Surrogate-model predictions

ML-r²SCAN+rVV10 run on hexagonal Ti5Si3(10-11)/cubic Cu3NbS4(110) (remark: this method failed a lab check: work of separation) finished: interfacial work of separation = 2.17 J m⁻²
ML-r²SCAN+rVV10 run on orthorhombic Hf3AlN(021)/orthorhombic AlGaN2(010) [wurtzite (10-10)] (remark: this method failed a lab check: work of separation) finished: interfacial work of separation = 3.35 J m⁻²
ML-r²SCAN+rVV10 run on tetragonal Pd4S(100)/cubic TbHg(110) finished: interfacial work of separation = 3.46 J m⁻²
ML-r²SCAN+rVV10 run on Fm-3m Pt(100) on I41md NbP(101) finished: interfacial work of separation = 4.74 J m⁻²
ML-r²SCAN+rVV10 run on trigonal Ti2O(10-10)/orthorhombic Ca2Si(100) (remark: this method failed a lab check: work of separation) finished: interfacial work of separation = 2.2 J m⁻²
ML-r²SCAN+rVV10 run on orthorhombic CaTi2O4(021)/L12 Ni3Si(110) finished: interfacial work of separation = 3.63 J m⁻²
ML-r²SCAN+rVV10 run on rhombohedral Pt3Te4(0001)/TaN(10-11) [P-6m2] finished: interfacial work of separation = 2.27 J m⁻²
ML-r²SCAN+rVV10 run on Pb(001) bonded to Ti-ended 211 MAX-structured Ti2GaC(0001) (remark: this method has passed no lab check, and failed one on pairs that react) finished: interfacial work of separation = 2.59 J m⁻²